Machine-learning estimates, not calculations

Compound & Theory & Remark & W$_{sep}$ [J/m²] \\
\hline
cubic Cr(110)/trigonal CaCd$_{2}$P$_{2}$(10$\bar{1}$1) junction & ML-estimated r2SCAN+rVV10 & this method failed a lab check: work of separation & 2.2 \\
P42/mnm MoO2(100) on Pca21 HfO2(210) & ML-estimated r2SCAN+rVV10 & this method failed a lab check: work of separation & 2.1 \\
tetragonal Ga$_{2}$AsP(100) [zincblende (110)]/cubic ScAuSn(110) junction & ML-estimated r2SCAN+rVV10 & - & 1.5 \\
orthorhombic PtGe(001)/cubic Co$_{2}$MnGa(100) junction & ML-estimated r2SCAN+rVV10 & - & 3.3 \\